Surrogate-model predictions

Task: estimate the surrogate HSE result for Te replacing O neighboring an O-site vacancy in ferroelectric orthorhombic HfO₂.
Answer: binding energy (positive if they attract) (Te_O(+2) + v_O(+2) → Te_O–v_O(+4)) 0.88 eV